Within ML-r2SCAN+rVV10, C8H17BrF2N3O2P in No. 2 is found to have an E(VB) − E(VB−1) of 0.02 eV.
K2AgNaCl4 (potassium silver sodium chloride) in No. 10 was studied in ML-r2SCAN+rVV10, where its E(VB) − E(VB−1) equals 0.02 eV.
Ba2 Nb2 O11 Te1 Zn2 in No. 14 was studied in ML-r²SCAN, where its E(VB) − E(VB−1) equals 0.00 eV.
Cd4 Cs2 Hg6 S12 Zn1 in No. 14 was studied in ML-r2SCAN+rVV10, where its E(VB) − E(VB−1) equals 0.00 eV.
Within ML-r2SCAN+rVV10, Ge4H22Cl3O10Pr in Pmma is found to have an E(VB) − E(VB−1) of 0.00 eV.
C15H15S2Cu2N3O3 in C2/c was studied in ML-r2SCAN+rVV10, where its E(VB) − E(VB−1) equals 0.00 eV.
Within ML-r²SCAN, Li2AcReN4 (lithium actinium rhenium nitride) in No. 31 is found to have an E(VB) − E(VB−1) of 0.01 eV.
Ba16 Ge1 O17 in No. 11 was studied in ML-r2SCAN+rVV10, where its E(VB) − E(VB−1) equals 0.21 eV.
Within ML-r2SCAN+rVV10, BaAgScSe3 (barium silver scandium selenide) in No. 63 is found to have an E(VB) − E(VB−1) of 0.03 eV.
Within ML-r²SCAN, K2O2 in Immm is found to have an E(VB) − E(VB−1) of 0.27 eV.
Ca1 Mo2 O11 Se2 in No. 2 was studied in ML-r2SCAN+rVV10, where its E(VB) − E(VB−1) equals 0.13 eV.
Within ML-r²SCAN, Nb4Ir5Sb5 (niobium iridium antimonide) in No. 82 is found to have an E(VB) − E(VB−1) of 0.01 eV.
At2 O1 Ta1 in No. 12 was studied in ML-r2SCAN+rVV10, where its E(VB) − E(VB−1) equals 0.35 eV.
Cl1 H14 N1 O4 P20 in No. 2 was studied in ML-r2SCAN+rVV10, where its E(VB) − E(VB−1) equals 0.01 eV.
Cs2K4Zn2O5 (cesium potassium zinc oxide) in No. 12 was studied in ML-r²SCAN, where its E(VB) − E(VB−1) equals 0.00 eV.
Within ML-r2SCAN+rVV10, KLiZnS2 (potassium lithium zinc sulfide) in No. 15 is found to have an E(VB) − E(VB−1) of 0.02 eV.
Within ML-r2SCAN+rVV10, Br1 Cl1 Cs8 O3 in No. 92 is found to have an E(VB) − E(VB−1) of 0.00 eV.
Within ML-r²SCAN, NbO(AsO4) in P212121 is found to have an E(VB) − E(VB−1) of 0.00 eV.
Within ML-r2SCAN+rVV10, At3 Br20 Os2 Rb3 in No. 136 is found to have an E(VB) − E(VB−1) of 0.00 eV.
CsAt (caesium astatide) in No. 221 was studied in ML-r²SCAN, where its E(VB) − E(VB−1) equals 0.02 eV.
Ag2Cd3(P2O7)2 in P-1 was studied in ML-r²SCAN, where its E(VB) − E(VB−1) equals 0.04 eV.
F4 Sb1 Tl1 in No. 15 was studied in ML-r2SCAN+rVV10, where its E(VB) − E(VB−1) equals 0.19 eV.
C8H15N5O8 in No. 2 was studied in ML-r2SCAN+rVV10, where its E(VB) − E(VB−1) equals 0.02 eV.
Ag3Sc3ZrS8 (silver scandium zirconium sulfide) in No. 1 was studied in ML-r²SCAN, where its E(VB) − E(VB−1) equals 0.06 eV.